1. Ti2Zn in Fd-3m: ML-r²SCAN αV/3 at room temperature 9.5 ppm/°C
2. TiPtSi in Pnma: ML-r2SCAN, quasi-harmonic to first order average linear CTE at room temperature (r2SCAN) 8.2 ppm/°C
3. CuNiO2 in Pmna: ML-r²SCAN αV/3 at room temperature 8.8 ppm/°C
4. V4Sn3 in P-1: ML-r2SCAN+rVV10, quasi-harmonic to first order average linear CTE at room temperature (r2SCAN) 12.1 ppm/°C
5. HfTiZn2 in Fm-3m: ML-r2SCAN, quasi-harmonic to first order average linear CTE at room temperature (r2SCAN) 9.8 ppm/°C
6. Ba3Hf4SnP2O17 in R-3m: ML-r2SCAN, quasi-harmonic to first order average linear CTE at room temperature (r2SCAN) 8.0 ppm/°C
7. CaAuSn in F-43m: ML-r2SCAN, quasi-harmonic to first order average linear CTE at room temperature (r2SCAN) 16.0 ppm/°C
8. CaOsO3 in Pnma: ML-r²SCAN αV/3 at room temperature 7.0 ppm/°C
9. Pd3Au4 in C2/m: ML-r²SCAN αV/3 at room temperature 13.9 ppm/°C
10. YCoCuGe2 in I-4m2: ML-r²SCAN αV/3 at room temperature 11.7 ppm/°C
11. CaHf(AlO3)2 in P-421m: ML-r2SCAN, quasi-harmonic to first order average linear CTE at room temperature (r2SCAN) 7.2 ppm/°C
12. MgCaSi2As4 in Pnma: ML-r2SCAN, quasi-harmonic to first order average linear CTE at room temperature (r2SCAN) 9.3 ppm/°C
13. RhBi in P63/mmc: ML-r2SCAN, quasi-harmonic to first order average linear CTE at room temperature (r2SCAN) 11.5 ppm/°C
14. NaNi2AlO6 in C2/m: ML-r2SCAN, quasi-harmonic to first order average linear CTE at room temperature (r2SCAN) 9.0 ppm/°C
15. GeSeO2F4 in P1: ML-r2SCAN+rVV10 αV/3 at room temperature 23.8 ppm/°C
16. Sr6Au2N in P21/c: ML-r2SCAN, quasi-harmonic to first order average linear CTE at room temperature (r2SCAN) 15.9 ppm/°C